Surrogate-model predictions

crystal & symmetry & case & method & result \\
\hline
rutile GeO2 & - & Sn substituting for Ge paired with Be occupying one Ge site at nearest-neighbour distance & surrogate HSE06 & binding energy when E_F lies at the valence band's top 0.32 eV \\
rutile TiO2 & - & Hf-on-Ti substitution with one O atom in an interstitial position as its nearest neighbour & ML-HSE06 & binding energy (positive if they attract) (Hf_Ti(0) + O_i(0) → Hf_Ti–O_i(0)) 0.05 eV \\
wurtzite ZnO & P63mc & Y substituting for Zn next to a Na atom at an interstitial site & ML-HSE06 & stabilization energy of the pair in Y_Zn(+1) + Na_i(+1) → Y_Zn–Na_i(+2) -0.45 eV \\
wurtzite GaN & - & nearest-neighbor pair of an O atom at an interstitial site and a vacancy on the Ga site & ML-predicted HSE06 & binding energy for all-neutral constituents 2.42 eV \\
ferroelectric orthorhombic HfO2 & - & extra, interstitial O atom beside a Hf vacancy & ML-predicted HSE06 & binding energy of the complex formed via v_Hf(0) + O_i(+2) → v_Hf–O_i(+2) 2.52 eV \\
hexagonal La2O3 & - & W on the La site paired with a N_i interstitial & surrogate HSE06 & binding energy, neutral complex from neutral partners 2.72 eV \\
monoclinic ZrO2 & - & complex of a Nb_Zr substitution and a Nb_Zr substitution & ML-estimated HSE06 & fixed-charge binding energy for Nb_Zr(-1) + Nb_Zr(0) → Nb_Zr–Nb_Zr(-1) 0.15 eV \\
c-Si & - & substitutional Ge on the Si site with the V_Si defect as its nearest neighbour & estimated HSE06 & binding energy when E_F lies at the valence band's top 0.4 eV \\
cubic Y2O3 & Ia-3 & F on O's site next to interstitial Ni & surrogate HSE06 & binding energy (positive if they attract) (F_O(-1) + Ni_i(-1) → F_O–Ni_i(-2)) 0.53 eV \\
rutile SnO2 & - & substitutional I on the O site directly beside F on the O sublattice & ML-predicted HSE06 & pair binding energy for a Fermi level at the conduction band's bottom -0.07 eV \\
4H-SiC & - & first-neighbour pair formed by Cr occupying one Si site and B on the Si sublattice & ML-predicted HSE06 & binding energy (positive if they attract) (Fermi level at mid-gap) 0.13 eV \\
h-BN & P63/mmc & C_N substitution paired with scandium replacing a boron atom & ML-HSE06 & binding energy (positive if they attract) (C_N(-1) + Sc_B(0) → C_N–Sc_B(-1)) 0.07 eV \\
Hf0.5Zr0.5O2 in hafnia's polar orthorhombic form, with Hf and Zr in alternate (001) planes & - & single Si atom replacing Hf and an extra F atom between lattice sites on neighbouring sites & ML-estimated HSE06 & binding energy of the 0 complex 0.82 eV \\
beta-Si3N4 & P63/m & C on Si's site next to interstitial vanadium (V, which isn't a vacancy) & estimated HSE & binding energy of the complex (neutral pair from neutral constituents, > 0 is attractive) 2.88 eV \\
CaF2 & Fm-3m & Hf_Ca-Hf_Ca complex & ML-estimated HSE06 & equilibrium binding energy at the conduction band's bottom -0.2 eV \\
zinc-blende InP & - & Ag_In-C_P pair & ML-predicted HSE06 & binding energy for Ag_In(0) + C_P(-1) + 2 h⁺ → Ag_In–C_P(+1) 0.4 eV \\
alpha-Al2O3 & - & Co interstitial paired with substitutional Nb on the Al site at nearest-neighbour distance & ML-HSE06 & binding energy (positive if they attract) (Nb_Al(0) + Co_i(0) → Nb_Al–Co_i(0)) 1.36 eV \\
sphalerite (ZnS) & - & interstitial K atom and Co at an interstitial site side by side & ML-estimated HSE06 & binding energy with pair and constituents neutral 1.08 eV \\
β-Ga2O3 & C2/m & complex of substitutional titanium on the gallium sublattice and a Co_i interstitial & ML-estimated HSE06 & E_B (neutral) 0 eV \\
wurtzite AlN & - & nearest-neighbor pair of a Ni_i interstitial and an yttrium atom occupying an aluminum site & estimated HSE06 & binding energy for Y_Al(0) + Ni_i(0) → Y_Al–Ni_i(0) 0.28 eV \\
zinc-blende ZnSe & - & first-neighbour pair formed by a single O atom replacing Se and Mg occupying one Zn site & surrogate HSE06 & binding energy (positive if they attract) (between neutral defects) 0.46 eV \\
Si2N2O & Cmc21 & vacancy of N next to a vacancy of O & ML-estimated HSE06 & binding energy of the +1 complex 0.41 eV \\
quartz (SiO2) & P3221 & one Cu atom in place of a host Si atom directly beside Ge at a site normally held by Si & ML-predicted HSE06 & binding energy associated with Cu_Si(+1) + Ge_Si(0) → Cu_Si–Ge_Si(+1) 0.13 eV \\
InGaZnO4 & P2/m & complex of Mg on the Zn sublattice and Al at a site normally held by In at nearest-neighbour separation, an ordered alloy & ML-estimated HSE06 & Fermi-level-dependent binding energy at mid-gap 0.02 eV \\